A fitted model's guesses for known or invented materials (not simulated directly)

[ML-r²SCAN] Y5Co6Si8 [No. 63]: VLT (10 nm film) = 30 %
[ML-r²SCAN] Ti3NiC [No. 63]: VLT (10 nm film) = 29 %
[ML-r²SCAN] Zn2In6Ru3Pt4C [No. 8]: VLT (10 nm film) = 26 %
[ML-r²SCAN] Hf3Ni2Ga4 [No. 12]: VLT (10 nm film) = 27 %
[ML-r²SCAN] Ca3In4Ge2 [No. 189]: VLT (10 nm film) = 16 %
[ML-r²SCAN] Cu2MoGe [No. 63]: VLT (10 nm film) = 20 %
[ML-r²SCAN] BiSn [No. 141]: VLT (10 nm film) = 15 %
[ML-r²SCAN] Sr3FeGe3 [No. 12]: VLT (10 nm film) = 30 %
[ML-r²SCAN] P4HfAu [No. 123]: VLT (10 nm film) = 27 %
[ML-r²SCAN] Sr4Ta3O10 [No. 139]: VLT (10 nm film) = 95 %
[ML-r²SCAN] TaZn13 [No. 226]: VLT (10 nm film) = 11 %
[ML-r²SCAN] Sc5Rh6Au [No. 71]: VLT (10 nm film) = 34 %
[ML-r²SCAN] Zr3AuO [No. 63]: VLT (10 nm film) = 22 %
[ML-r²SCAN] YIr3S2 [No. 191]: VLT (10 nm film) = 24 %
[ML-r²SCAN] Ta2GaCo6NiGe4 [No. 139]: VLT (10 nm film) = 23 %
[ML-r2SCAN+rVV10] Hf4Ba3Sb4 [No. 164]: VLT (10 nm film) = 42 %